However they are worded, all statements below give machine-learned estimates of the named method's results, not calculations or measurements. Some random noise has been added.

As for the Pt–Bi complex (Pt_Al–Bi_O) in corundum (Al2O3), the pairing energy for neutral defects (energy cost of separating the pair) with ML-HSE06 comes out at 1.7 eV.
Modelling the 1NN complex of F at a site normally held by Se with an extra Ag atom on the monolayer in single-layer WSe2 with ML-HSE06, one finds that the neutral complex binding energy is about 1.20 eV.
The entry for an interstitial nickel atom adjacent to an interstitial titanium atom in rutile GeO<sub>2</sub> (P4<sub>2</sub>/mnm, no. 136) records the ML-HSE06 binding energy (> 0 is attractive) for neutral defects as 0.50 eV.
For the binding energy (positive if they attract) (between neutral defects) of Ba on Zn's site next to Nb on Zn's site in zinc-blende ZnSe (F-43m), ML-HSE06 yields 0.70 eV.
The table lists the ML-HSE06 pairing energy for neutral defects (positive if bound) for the Cu–C complex (Cu_Zr–C_O) in monoclinic ZrO2 as 3.6 eV.
ML-HSE06 predicts the binding energy of the complex for neutral pair from neutral constituents (positive if bound) for a nitrogen-on-carbon substitution adjacent to a strontium-on-silicon substitution (N_C–Sr_Si) in zinc blende SiC to be 2.8 eV.
